Values estimated by a neural network (not first-principles results).

Ni4SbTl in Cmcm, (010) surface
functional: ML-BEEF-vdW, on RPBE's structures
ΔE_ads of O* (DFT, BEEF-vdW): 1.73 eV

Sn2Y7Bi6CdTe24 in R3m, (0001) surface
functional: ML-RPBE
RPBE-calculated adsorption energy E_ads for COOH: 0.18 eV

Ac6O12Pu in R-3, (0001) surface
functional: an ML model of the study of adsorption in HSE06+D4 (starting from r2SCAN's structures)
E_ads of OH (HSE06+D4): 0.97 eV

CuRhSi4 in R-3m, (01-12) surface
functional: an ML model of the study of adsorption in HSE06 (starting from r2SCAN's structures)
E_ads(H) from HSE06: -0.42 eV

CaSc2VO6 in P21, (10-2) surface
functional: an ML model of the study of adsorption in HSE06 (starting from r2SCAN's structures)
OH adsorption energy (HSE06): -0.56 eV

Ba3PdAs4 in Immm, (001) surface
functional: ML-RPBE
energy of carbon adsorption with the revised Perdew–Burke–Ernzerhof (RPBE) functional: 3.96 eV

As2W in Pnnm, (031) surface
functional: ML-r2SCAN
NH2 adsorption energy (r2SCAN): -0.43 eV

CoBO3 in R-3c, (10-14) surface
functional: ML-RPBE
energy of hydrogen adsorption with the revised Perdew–Burke–Ernzerhof (RPBE) functional: -1.06 eV